ML-DFT (r2SCAN) predicts that Sr3Pt deposited on silica (remark: a learned potential made the glass; this method failed a lab check) has a metal gate effective work function of 2.85 eV.
ML-hybrid DFT (HSE06) predicts that the (010) surface of Cs2LiLa(BO3)2 (space group P21/c) (from the bulk band edges) has an ionisation energy of 5.47 eV.
ML-DFT (r2SCAN) predicts that a (11-22) slab of hexagonal Cu5Si6Ag5 (space group P-6m2) has an E_vac − EF of 4.55 eV.
ML-DFT (r2SCAN) gives the Mg–Hf exchange defect in trigonal MgHf3O (space group P-3m1) (charge: 0) a formation energy of a pair of neighbouring anti-site defects of 1.27 eV.
ML-hybrid DFT (HSE06) predicts that orthorhombic RaLa2O4 (space group Pnma) has an estimated energy gap of 4.51 eV.
ML-HSE06 + spin-orbit coupling gives In0.6875Ga0.3125As/Al0.25Ga0.75As0.125Sb0.875 on AlSb(001) (remark: this method failed a lab check) a valence band lineup (In0.6875Ga0.3125As measured from Al0.25Ga0.75As0.125Sb0.875) of -0.29 eV.
ML-r²SCAN+rVV10 predicts that Fm-3m NaCl(110) on Pbcn CaNb2O6(010) (remark: this method failed a lab check) has a W_sep of 0.69 J/m².
ML-hybrid DFT (HSE06) gives Ba3Sr3Ti2Mo4O18 (space group P-1) an estimated energy gap of 0.71 eV.